Properties predicted by machine learning for possibly hypothetical materials:

Calculations on a (1 0 0)-oriented germanium(IV) oxide surface (C2/c, No. 15) with ML-r²SCAN yield a surface energy of 1.02 J/m2.

With ML-r²SCAN with HSE06's shift, we obtain for amorphous Hf25.4Zn9.6Y1.8O63.2 (remark: a learned potential made the glass; this method failed a lab check) a predicted Eg (Tauc) of 5.12 eV.

With ML-r²SCAN, we obtain for Mg2CuAsSe4 (I-42m, No. 121) a directionally averaged lattice thermal conductivity κl at room temperature for a monoisotopic composition (Peierls–Boltzmann equation, r2SCAN) of 2.74 W m⁻¹ K⁻¹.

Calculations on a (0 0 1)-oriented InNi2Sc6 surface (Immm, No. 71) with ML-r²SCAN yield a surface energy of 1.38 J/m2.

With ML-r²SCAN+rVV10 with HSE06 band edges, we obtain for Fm-3m LiH(100) on Fm-3m HfO2(110) an Ev(LiH) - Ev(HfO2) of 1.27 eV.

Calculations on C9H8O4 (P4_2/n, No. 86) with ML-r²SCAN+rVV10 yield an average electron effective mass of 5.6 mₑ.

With ML-r²SCAN+rVV10 with HSE06 band edges, we obtain for the orthorhombic BaCO3(101)/cubic Ge(110) heterojunction, coincidence cell 4 an Ev(BaCO3) - Ev(Ge) of -3.55 eV.

Calculations on largely disordered Mo3Ni on an a-HfO2 substrate, with 7 interfacial O atoms per nm² with ML-r²SCAN (remark: a learned potential made the glass; this method failed a lab check) yield a gate electrode EWF of 4.60 eV.

With ML-r²SCAN+rVV10, we obtain for 2L-AsS2 (remark: this method failed a lab check) an interlayer separation energy of 0.286 J/m2.

Calculations on HfSiS/ML MoSi2N4 with ML-r²SCAN+rVV10 yield a rigid work of separation of 0.32 J/m2.

With ML-r²SCAN+rVV10, we obtain for ReI2Cl2 (C2/m, No. 12) a formation energy of -0.50 eV atom⁻¹.

Calculations on Sn in Ta at 800 K with ML-r²SCAN yield a ΔG_seg (bulk → GB) of -0.43 eV.

Calculations on an Al vacancy in GaAlTe3 (P6_3/mmc, No. 194) (in the growth that favours it most) with ML-r²SCAN with HSE06 band edges (remark: further charges may be stable) yield a midgap formation energy of 1.24 eV.

With ML-r²SCAN+rVV10 with HSE06 band edges, we obtain for I substituting for Te in magnesium telluride (P6_3/mmc, No. 194) (remark: further charges may be stable) a donor level (+/0) above Ev of 1.52 eV.

With ML-r²SCAN, we obtain for crystalline AgCu on amorphous HfO2 with 4.5 O/nm² between them (remark: a learned potential made the glass; this method failed a lab check) a gate electrode EWF of 5.84 eV.

With ML-r²SCAN, we obtain for GaInZrMg (Pmmm, No. 47) a formation energy of -0.40 eV atom⁻¹.

Calculations on amorphous La51Ba49 oxide with ML-r²SCAN with HSE06's shift (remark: a learned potential made the glass; this method failed a lab check) yield a predicted Eg (Tauc) of 4.16 eV.

With ML-r²SCAN+rVV10 with HSE06 band edges, we obtain for interstitial H in Bi3LaTe6 (P2_1/m, No. 11) (in the growth that favours it most) (remark: further charges may be stable) a midgap formation energy of 1.57 eV.

Calculations on the LaAlO3/YIn0.75Lu0.25O3 interface, strained to LaAlO3 (001) with an ML model of a dielectric-dependent hybrid + spin-orbit coupling (remark: this method failed a lab check) yield an Ev(LaAlO3) - Ev(YIn0.75Lu0.25O3) of -0.44 eV.

With ML-r²SCAN, we obtain for Ni15Mn2Ca2 (R-3m, No. 166) a free-carrier plasma frequency of 3.33 eV.

With ML-r²SCAN+rVV10, we obtain for Si13W2O32 (Fmmm, No. 69) a predicted energy band gap of 2.79 eV.

With ML-r²SCAN+rVV10, we obtain for a single Se ↔ Zn site swap in zinc monoselenide (P6_3mc, No. 186) (charge: 0) a site-exchange energy for two neighboring atoms of 5.98 eV.

With an ML model of an optimally tuned hybrid, we obtain for LuBi3O6 (Ia-3) a predicted energy band gap of 3.64 eV.

Calculations on Pt(001) bonded to wolframite-structured InTaO4(010) with ML-r²SCAN+rVV10 with HSE06 band edges yield an Ec − EF at the interface of 2.30 eV.

With ML-r²SCAN, we obtain for Ru in dilute solid solution in copper (P6_3/mmc, No. 194) a ΔH_sol (elemental solute reference) of 1.05 eV.

With ML-r²SCAN+rVV10, we obtain for VAl2Se2S2 (P-3m1, No. 164) a predicted energy band gap of 1.08 eV.

With ML-HSE, we obtain for NiCu4AlTi6O16 (Pmma, No. 51) a high-frequency dielectric constant of 5.69.

With ML-r²SCAN+rVV10, we obtain for amorphous Hf19.9B9.1Si3.8Zr2.1O65.2 (remark: a learned potential made the glass) a ρ of 6.77 g/cm³.

Calculations on amorphous Zr33.2Hf1.8Si1.1O47.3N16.6 with ML-r²SCAN+rVV10 (remark: a learned potential made the glass) yield a modulus of elasticity of 148 GPa.

Calculations on Al3ReYb4 (Im-3m, No. 229) with ML-r²SCAN yield a predicted energy band gap of 0.00 eV.

With ML-r²SCAN, we obtain for RbBa2HfTa2GaO10 (P1) a bulk modulus of 138 GPa.

Calculations on GaMg2CsSe4 (C222_1, No. 20) with ML-r²SCAN yield an electronic contribution to the dielectric constant from r2SCAN of 4.42.